Estimates for ideal, clean interfaces

Cmcm LaRh(010) on R-3 Mo3Te4(01-12)
functional: ML-r2SCAN+rVV10
ideal work of separation: 1.2 J/m2

Rh(111) on MgO(001) (rock salt structure)
functional: ML-r2SCAN+rVV10
remark: this method failed a lab check: a work of adhesion's change between two substrates
ideal work of separation: 1.1 J/m2

Fm-3m TiC(100) on P63/mmc Zr(10-10)
functional: ML-r2SCAN+rVV10
ideal work of separation: 3.3 J/m2

Fm-3m ZrC(100) on P63/mmc AuSn(10-11)
functional: ML-r2SCAN+rVV10
ideal work of separation: 1.8 J/m2

CuBr(110) (F-43m) with a MoN(11-20) (P63mc) overlayer
functional: ML-r2SCAN+rVV10
remark: this method failed a lab check: work of separation
ideal work of separation: 1.4 J/m2

Au(111) (Fm-3m) with a FePt(100) (P4/mmm) overlayer
functional: ML-r2SCAN+rVV10
ideal work of separation: 3.2 J/m2

ScRh3(111) (Pm-3m) with a PrH2(110) (Fm-3m) overlayer
functional: ML-r2SCAN+rVV10
ideal work of separation: 2.6 J/m2

BaTiF6(01-12) (R-3m) with a TaSb2(001) (C2/m) overlayer
functional: ML-r2SCAN+rVV10
remark: this method failed a lab check: work of separation
ideal work of separation: 1 J/m2